Estimates, from a fitted model

# ML-estimated mean atomic volume [Å³]
P3̄1m KW₃F₉: 14.60
Cs2AsPt3Se6: 28.2
KFeSi: 23.5
YbBiMo2O9: 14.43
La₂Fe₁₄P: 14.44
Sm₈Te: 32.5
Pca2₁ TlBa₃S₃N₇: 20.1
BSe3Li3: 21.4
CsTaBr₆: 34.2
Pt₀.₀₈Ru₀.₉₂B₂: 8.97
Sr2Ti2Sb2OCl2: 23.2
Cs9BH4N2O2: 28.7
BaCo₁₂B₆: 10.41
Bi10H8CoLi8O2: 17.90
Mn₂Ge₅Al₄O₁₈: 13.78
RbSiB₅H: 12.69
SnH₅CN₂O₃: 9.99
Ca₀.₈Pd₀.₂Sn₂Rh: 21.4
La₁₁InSb₉: 32.7
Rb3AsS4: 31.2
Cmcm Sr₃ReO₅F₂: 14.44
O₁₀Si₄SrW: 13.92
GaAgP₂O₇: 11.84
Na₂W₇O₂₂: 13.20